Estimates for ideal, clean interfaces

Compound & Functional & Remark & Result \\
\hline
Pm-3n Nb3Pt(110) on Fm-3m Al(100) & ML-r2SCAN+rVV10 & - & work per unit area to separate the interface into two free surfaces 4 J m⁻² \\
TaNi$_{2}$ (001) (I4/mmm)/BiTi$_{8}$O$_{7}$ (010) (Cmmm) & ML-r2SCAN+rVV10 & - & work per unit area to separate the interface into two free surfaces 2.9 J m⁻² \\
Pt$_{2}$Si$_{3}$ (0001) (P6$_{3}$/mmc)/Hf$_{2}$N$_{2}$S (0001) (P$\bar{3}$m1) & ML-r2SCAN+rVV10 & this method failed a lab check: work of separation & work per unit area to separate the interface into two free surfaces 1.3 J m⁻² \\
Ti (0001) (P6$_{3}$/mmc)/SnSb$_{2}$Te$_{4}$ (0001) (R$\bar{3}$m) & ML-r2SCAN+rVV10 & this method failed a lab check: work of separation & work per unit area to separate the interface into two free surfaces 2 J m⁻² \\
Al$_{3}$Sc (111) on YPO$_{4}$ (100) (zircon type) & ML-r2SCAN+rVV10 & this method failed a lab check: a work of adhesion's change between two substrates & reversible work per unit area to separate the interface into two free surfaces 0.8 J m⁻² \\
I4/mcm Co2B(101) on Fm-3m Rh(110) & ML-r2SCAN+rVV10 & - & work per unit area to separate the interface into two free surfaces 4.4 J m⁻² \\
Co$_{2}$Al$_{9}$ (001) (P2$_{1}$/c)/PtAs$_{2}$ (100) (Pa$\bar{3}$) & ML-r2SCAN+rVV10 & this method failed a lab check: work of separation & work per unit area to separate the interface into two free surfaces 2.3 J m⁻² \\
TaNi$_{2}$ (001) (I4/mmm)/TiSb$_{2}$ (101) (I4/mcm) & ML-r2SCAN+rVV10 & - & work per unit area to separate the interface into two free surfaces 3.1 J m⁻² \\
FePt (101) (P4/mmm)/HgIn (10$\bar{1}$4) (R$\bar{3}$m) & ML-r2SCAN+rVV10 & - & work per unit area to separate the interface into two free surfaces 2.2 J m⁻² \\
TiSi$_{2}$ (010) (Cmcm)/PdCoO$_{2}$ (01$\bar{1}$5) (R$\bar{3}$m) & ML-r2SCAN+rVV10 & - & work per unit area to separate the interface into two free surfaces 4.2 J m⁻² \\
P4/mmm MnAl(001) on Fm-3m NaH(100) & ML-r2SCAN+rVV10 & this method failed a lab check: work of separation & work per unit area to separate the interface into two free surfaces 0.9 J m⁻² \\
ZrN (100) (Fm$\bar{3}$m)/RbH (100) (Fm$\bar{3}$m) & ML-r2SCAN+rVV10 & this method failed a lab check: work of separation & work per unit area to separate the interface into two free surfaces 0.7 J m⁻² \\